Ba$_2$LaAg$_5$S$_6$(201) surface in C2/m, from the bulk band edges by ML-r2SCAN -> ionization potential 4.92 eV
NaNpO$_2$(SiO$_3$) in Pmn2$_1$, (010) face, from the bulk band edges by ML-r2SCAN -> ionization potential 5.04 eV
Li$_6$W$_2$O$_7$(1$\bar{2}$0) surface in P$\bar{1}$, from the bulk band edges by ML-HSE06 -> ionization potential 3.32 eV
Bi$_3$B$_7$O$_{12}$(010) surface in P$\bar{1}$, from the bulk band edges by ML-r2SCAN -> ionization potential 4.63 eV
Sr6CuBIr2O12 in P2, (100) surface, from the bulk band edges by ML-HSE06 -> ionization potential 3.22 eV
Y4FeS7 in C2/m, (010) surface, from the bulk band edges by ML-r2SCAN -> ionization potential 4.61 eV
lanthanum stannate pyrochlore(100) surface, from the bulk band edges by ML-r2SCAN -> ionization potential 4.84 eV
zirconium triselenide(100) surface in P2$_1$/m, from the bulk band edges by ML-HSE06 -> ionization potential 5.41 eV
SrCa$_2$Bi$_2$(0001) surface in P$\bar{3}$m1, from the bulk band edges by ML-r2SCAN+rVV10 -> ionization potential 3.10 eV
Li$_2$TaF$_6$(100) surface in P2$_1$2$_1$2$_1$, from the bulk band edges by ML-HSE06 -> ionization potential 5.16 eV
MgZnHfO$_4$(011) surface in Imma, from the bulk band edges by ML-r2SCAN -> ionization potential 5.17 eV
Rb$_2$SnO$_2$S(023) surface in Cmcm, from the bulk band edges by ML-r2SCAN -> ionization potential 4.35 eV
CdGeTe$_2$(01$\bar{1}$2) surface in P3m1, from the bulk band edges by ML-HSE06 -> ionization potential 5.26 eV
Sr$_3$VO$_5$(112) surface in I4/mcm, from the bulk band edges by ML-HSE06 -> ionization potential 2.71 eV
Gd7S6Cl9 in P2/c, (010) surface, from the bulk band edges by ML-r2SCAN+rVV10 -> ionization potential 6.30 eV
CaGa$_4$O$_7$(201) surface in P2$_1$/m, from the bulk band edges by ML-r2SCAN -> ionization potential 7.28 eV